Properties predicted by machine learning (not calculations).

With ML-r2SCAN, we obtain for Sr<sub>2</sub>WO<sub>4</sub>S [Pna2<sub>1</sub>, no. 33] a mean linear thermal expansion at 300 K of 13.1 ppm/K.
With ML-r²SCAN+rVV10, we obtain for Na<sub>4</sub>Sb<sub>2</sub>S<sub>5</sub> [Pmn2<sub>1</sub>, no. 31] a mean linear thermal expansion at 300 K of 25.0 ppm/K.
Calculations on manganese arsenide (Mn<sub>2</sub>As<sub>3</sub>) [C2/m, no. 12] with ML-r2SCAN yield a mean linear thermal expansion at 300 K of 16.0 ppm/K.
Calculations on the Li-Pt-Bi compound Li<sub>3</sub>Pt<sub>2</sub>Bi<sub>4</sub> [P6<sub>3</sub>/mmc, no. 194] with ML-r²SCAN, quasi-harmonic to first order yield a mean linear thermal expansion at 300 K by r2SCAN of 20.1 10⁻⁶/K.